Surrogate-model predictions

rhombohedral lanthanum aluminate, Ag–Hf complex (Ag_La–Hf_Al) by ML-estimated hybrid DFT (HSE06) (remark: shallow levels aren't counted) -> acceptor ionization energy (0/−) 0.97 eV
hexagonal gallium nitride, Li–vacancy complex (Li_Ga–Va_Ga) by ML-estimated hybrid DFT (HSE06) (remark: shallow levels aren't counted) -> double acceptor level (−/2−) above Ev 1.89 eV
α-alumina (space group R-3c), Ga–In complex (Ga_Al–In_Al) by ML-estimated hybrid DFT (HSE06) (remark: shallow levels aren't counted) -> transition level (0/2−) above Ev 7.36 eV
4H-silicon carbide, Sc–O complex (Sc_Si–O_i) by ML-estimated hybrid DFT (HSE06) (remark: shallow levels aren't counted) -> transition level (−/3−) above Ev 2.93 eV
m-hafnium oxide, Hf–vacancy complex (Hf_O–Va_O) by ML-hybrid DFT (HSE06) (remark: shallow levels aren't counted) -> triple acceptor level (2−/3−) above Ev 5.61 eV
bixbyite yttrium oxide, N–Ti complex (N_O–Ti_Y) by ML-hybrid DFT (HSE06) (remark: shallow levels aren't counted) -> triple donor level (3+/2+) above Ev 1.75 eV
diamond cubic Si (space group Fd-3m), Ag on Si's site next to Sn on Si's site by surrogate hybrid DFT (HSE06) (remark: shallow levels aren't counted) -> donor level (+/0) above Ev 0.2 eV
molybdenite (molybdenum disulfide) (space group P63/mmc), La–Si complex (La_Mo–Si_Mo) by estimated hybrid DFT (HSE06) (remark: shallow levels aren't counted) -> acceptor ionization energy (0/−) 0.38 eV